# Estimates from a network trained on simulations for possibly hypothetical materials

[ML-r2SCAN+rVV10] Hf2S(10-10)/Ta(110) stack (remark: this method failed a lab check): work of separation = 3.4 J/m²
[ML-r2SCAN+rVV10] Rb4AuCl3 in Cmmm: hole mass = 4 m_e
[an ML model of a dielectric-dependent hybrid with spin–orbit coupling] PbHf0.75Ti0.25O3/PbZr0.5Ti0.5O3 on NdScO3(001) (remark: this method failed a lab check): hole barrier from the first layer into the second = 0.0 eV
[ML-hybrid DFT (HSE06)] RbAuPSeS2 in C2/m, Rb on P's site (remark: further charges may be stable): transition level above valence band (+1/0) = 0.6 eV
[ML-r2SCAN+rVV10] triclinic C20H14CuN10O14S4 in P-1, no. 2: electron effective mass = 20 m_e
[ML-HSE06 with spin–orbit coupling] Cd0.4375Mg0.5625S0.5Se0.5/Ge interface, (001) orientation, at the in-plane lattice constant of Si0.25Ge0.75 (remark: this method failed a lab check): electron barrier from the first layer into the second = 0.1 eV
[ML-DFT (r2SCAN)] a-Si0.85Ta0.15O1.038N0.692 (remark: a learned potential made the glass): estimated gap with tail states = 2.3 eV
[ML-r2SCAN+rVV10] Bi2Te3 monolayer on a Ta2Se electrode: unrelaxed work of separation = 0.3 J/m²
[ML-r2SCAN with HSE06 band edges] trigonal GaGeH3CO3 in P-31c, no. 163, N incorporated on the O sublattice (remark: further charges may be stable): transition level above valence band (0/-1) = 3.0 eV
[ML-r2SCAN and HSE06] cubic Ca6F3N2P in Fd-3m, no. 227: static dielectric constant = 16
[ML-r2SCAN+rVV10] monoclinic NbSe3U in C2/m, no. 12, Nb_Se–Se_Nb double antisite, charge: 0: energy to exchange two nearby atoms = 5.5 eV
[ML-r2SCAN+rVV10] orthorhombic AsCdLaSe in Pmmn, no. 59 (remark: without LO-TO splitting): highest zone-center phonon = 203 cm-1
[ML-DFT (PBEsol)] triclinic La6O10 in P-1, no. 2, neutral O-site vacancy, O-rich: formation energy = 1.2 eV
[ML-r2SCAN with HSE06's shift] amorphous Ti67Zr33 oxide (remark: a learned potential made the glass; this method failed a lab check): estimated Tauc gap = 4.1 eV
[ML-DFT (r2SCAN)] hexagonal Ga2KMo6N9 in P-6c2, no. 188: bulk modulus = 216 GPa
[an ML model of a dielectric-dependent hybrid with spin–orbit coupling] LaScO3/CaZr0.75Ti0.25O3 on PbZr0.75Ti0.25O3(001) (remark: this method failed a lab check): electron barrier from the first layer into the second = -1.7 eV
[ML-DFT (r2SCAN)] monoclinic GaNb4Ti10 in C2/m, no. 12, (11-1) surface: surface energy = 2.0 J/m2
[ML-DFT (r2SCAN)] Co in hcp Co at 550 K: free energy of segregation to grain boundaries = -0.1 eV
[ML-r2SCAN+rVV10] amorphous B60Y23W17 oxide (remark: a learned potential made the glass): formation energy = -2.8 eV/atom
[ML-r2SCAN+rVV10 with HSE06 band edges] alphaII-O5PV, H interstitial defect, growth conditions giving the lowest defect formation energy (remark: further charges may be stable): formation energy with Fermi level in mid gap = -0.2 eV
[ML-DFT (r2SCAN)] Sc7NCl12 in P-1: electron effective mass = 6 m_e
[an ML model of a dielectric-dependent hybrid with spin–orbit coupling] KNbO3/SrSn0.25Ti0.75O3 interface, (001) orientation, at the in-plane lattice constant of SrTiO3 (remark: this method failed a lab check): hole barrier from the first layer into the second = 0.0 eV
[ML-DFT (r2SCAN)] monoclinic AgCu4Ti in P2/m, no. 10: resistivity at 300 K = 22 μΩ cm
[ML-r2SCAN, from the Fermi surface] trigonal Al2BeCo3 in P-3m1, no. 164: mean plasma frequency = 4.9 eV